Estimated by a model fitted to DFT

## W (110) [Pm-3n]/AlF3 (11-20) [R-3c]
ML-r2SCAN+rVV10 results
remark: this method failed a lab check: work of separation
work of interfacial separation: 1.1 J/m²

## TaSi2 (0001)/Cu3Au (111) interface
ML-r2SCAN+rVV10 results
remark: this method has passed no lab check, and failed one on pairs that react
work of separation (WoS): 3.4 J/m²

## Im-3m Mo(111) on Pm-3m Ba3SnO(100)
ML-r2SCAN+rVV10 results
work of interfacial separation: 2.1 J/m²

## P63/mmc Ti2GaN(10-11) on R-3c Ni3C(10-14)
ML-r2SCAN+rVV10 results
work of interfacial separation: 3.8 J/m²

## As2Se3 (010) [P2_1/c]/LuNiSb (110) [F-43m]
ML-r2SCAN+rVV10 results
work of interfacial separation: 1.3 J/m²

## Bi2O3 (−101)/NiAl (110) interface
ML-r2SCAN+rVV10 results
remark: this method failed a lab check: a work of adhesion's change between two substrates
work of separation (WoS): 1.1 J/m²

## Fm-3m InTe(111) on Pm-3m BaMoO3(111)
ML-r2SCAN+rVV10 results
work of interfacial separation: 1.8 J/m²

## MoB (001) [I4_1/amd]/KNdS2 (10-11) [R-3m]
ML-r2SCAN+rVV10 results
remark: this method failed a lab check: work of separation
work of interfacial separation: 0.9 J/m²

## Tl (0001) [P6_3/mmc]/Bi (01-15) [R-3m]
ML-r2SCAN+rVV10 results
work of interfacial separation: 0.7 J/m²

## C2/m Ni3Sn4(001) on Pnma FeB(210)
ML-r2SCAN+rVV10 results
work of interfacial separation: 2.5 J/m²

## MoN (10-10) [P6_3mc]/PdGe (011) [Pnma]
ML-r2SCAN+rVV10 results
work of interfacial separation: 2 J/m²

## Pm-3m NiAl(110) on I-4 Cu2ZnGeTe4(001)
ML-r2SCAN+rVV10 results
remark: this method failed a lab check: work of separation
work of interfacial separation: 1.5 J/m²

## Fe (100) [Im-3m]/LaOF (100) [P4/nmm]
ML-r2SCAN+rVV10 results
remark: this method failed a lab check: work of separation
work of interfacial separation: 0.8 J/m²

## MnSb (10-10) [P6_3/mmc]/Ta2O5 (110) [C2/c]
ML-r2SCAN+rVV10 results
remark: this method failed a lab check: work of separation
work of interfacial separation: 0.5 J/m²

## MoO2 (−101)/Ce (001) interface
ML-r2SCAN+rVV10 results
remark: this method has passed no lab check, and failed one on pairs that react
work of separation (WoS): 3.6 J/m²

## In4Se3 (100) [Pnnm]/CaS (100) [Fm-3m]
ML-r2SCAN+rVV10 results
work of interfacial separation: 0.7 J/m²